Surrogate-model predictions

ML-predicted r²SCAN+rVV10 predicts that molybdenum diphosphide (010) [Cmc21] on a copper(II) sulfide (0001) [P63/mmc] substrate has a work of separation W_sep of 1.18 J m-2. ML-predicted r²SCAN+rVV10 gives zinc chloride (100) [Pna21] on a copper cadmium germanium sulfide (010) [Pmn21] substrate a work of separation W_sep of 0.66 J m-2. ML-predicted r²SCAN+rVV10 gives tungsten(111) [Im-3m] on a niobium diselenide (0001) [P63/mmc] substrate a work of separation W_sep of 2.16 J m-2. ML-predicted r²SCAN+rVV10 predicts that Li(110) on Ta2B(101) (CuAl2 structure) (remark: this method has passed no lab check, and failed one on pairs that react) has a work of separation W_sep of 2.31 J m-2. ML-predicted r²SCAN+rVV10 predicts that P63/mcm Zr5Si3(10-10) on Fm-3m CdF2(110) (remark: this method failed a lab check: work of separation) has a work of separation W_sep of 3.42 J m-2. ML-predicted r²SCAN+rVV10 gives yttrium diboride (10-11) [P6/mmm] on a trivanadium silicide (110) [Pm-3n] substrate a work of separation W_sep of 3.68 J m-2. ML-predicted r²SCAN+rVV10 gives Ta2Ni(110) [I4/mcm] on a magnesium diboride (10-11) [P6/mmm] substrate a work of separation W_sep of 4.57 J m-2. ML-predicted r²SCAN+rVV10 gives P-6m2 WC(10-10) on Pnma LaLuO3(001) (remark: this method failed a lab check: work of separation) a work of separation W_sep of 1.75 J m-2. ML-predicted r²SCAN+rVV10 gives Im-3m Fe(110) on P21/c La2SiO5(100) (remark: this method failed a lab check: work of separation) a work of separation W_sep of 1.01 J m-2. ML-predicted r²SCAN+rVV10 gives Fm-3m K2O(111) on F-43m AlP(111)B a work of separation W_sep of 0.46 J m-2. ML-predicted r²SCAN+rVV10 predicts that YPt3(110) [Pm-3m] on a bismuth indate (100) [Pna21] substrate (remark: this method failed a lab check: work of separation) has a work of separation W_sep of 2.3 J m-2. ML-predicted r²SCAN+rVV10 gives Pna21 CdP2(100) on Pm-3m LaAlO3(100) a work of separation W_sep of 0.83 J m-2. ML-predicted r²SCAN+rVV10 predicts that LiGa(111) [Fd-3m] on a barium zincate (0001) [P3121] substrate (remark: this method failed a lab check: work of separation) has a work of separation W_sep of 0.97 J m-2. ML-predicted r²SCAN+rVV10 predicts that CaTi2O4(010) [Cmcm] on a molybdenum ditelluride (001) [P21/m] substrate has a work of separation W_sep of 0.92 J m-2. ML-predicted r²SCAN+rVV10 gives Pm-3m TmAu(110) on R-3m LiPb(11-20) a work of separation W_sep of 1.71 J m-2. ML-predicted r²SCAN+rVV10 predicts that tantalum dioxide (110) [P42/mnm] on an erbium arsenide (100) [Fm-3m] substrate has a work of separation W_sep of 1.4 J m-2. ML-predicted r²SCAN+rVV10 gives LiGa(111) [Fd-3m] on a molybdenum monocarbide (11-20) [P-6m2] substrate a work of separation W_sep of 2.33 J m-2. ML-predicted r²SCAN+rVV10 predicts that lanthanum aluminate (11-20) [R-3c] on a magnesium silicide (110) [Fm-3m] substrate has a work of separation W_sep of 1.69 J m-2. ML-predicted r²SCAN+rVV10 gives P4/mmm NbIr(101) on Fddd RuGa2(010) (remark: this method failed a lab check: work of separation) a work of separation W_sep of 3.76 J m-2. ML-predicted r²SCAN+rVV10 predicts that P63/mcm Sc5Si3(0001) on I4/mmm Bi2O2Te(101) (remark: this method failed a lab check: work of separation) has a work of separation W_sep of 2.78 J m-2. ML-predicted r²SCAN+rVV10 predicts that trinickel phosphide (101) [I-4] on a tantalum(110) [Im-3m] substrate has a work of separation W_sep of 4.58 J m-2. ML-predicted r²SCAN+rVV10 predicts that NdZn(100) [Pm-3m] on a tungsten(100) [Pm-3n] substrate has a work of separation W_sep of 3.99 J m-2. ML-predicted r²SCAN+rVV10 gives YPd3(100) [Pm-3m] on a molybdenum diselenide (0001) [P63/mmc] substrate (remark: this method failed a lab check: work of separation) a work of separation W_sep of 1.19 J m-2. ML-predicted r²SCAN+rVV10 gives hafnium(0001) [P63/mmc] on a Sc3InN(100) [Pm-3m] substrate a work of separation W_sep of 2.88 J m-2. ML-predicted r²SCAN+rVV10 predicts that antimony(0001) [R-3m] on a potassium(110) [Im-3m] substrate has a work of separation W_sep of 0.68 J m-2. ML-predicted r²SCAN+rVV10 predicts that dizirconium silicide (001) [I4/mcm] on a SrMg2Bi2(10-11) [P-3m1] substrate (remark: this method failed a lab check: work of separation) has a work of separation W_sep of 1.54 J m-2. ML-predicted r²SCAN+rVV10 predicts that P21/m TaSe3(001) on Cmcm BaPd(010) has a work of separation W_sep of 1.28 J m-2. ML-predicted r²SCAN+rVV10 predicts that zirconium dodecaboride (110) [Fm-3m] on a magnesium scandium sulfide (110) [Fd-3m] substrate (remark: this method failed a lab check: work of separation) has a work of separation W_sep of 1.68 J m-2. ML-predicted r²SCAN+rVV10 gives Cu6Sn5(001) [C2/c] on a zirconium monosilicide (010) [Cmcm] substrate a work of separation W_sep of 2.11 J m-2. ML-predicted r²SCAN+rVV10 gives Fd-3m YRh2(111) on P6322 Ni3N(0001) a work of separation W_sep of 3.88 J m-2. ML-predicted r²SCAN+rVV10 gives SrPd5(10-10) [P6/mmm] on a tantalum carbide (100) [Fm-3m] substrate a work of separation W_sep of 2.6 J m-2. ML-predicted r²SCAN+rVV10 predicts that Ni2In3(10-10) [P-3m1] on a niobium carbide (100) [Fm-3m] substrate has a work of separation W_sep of 2.12 J m-2.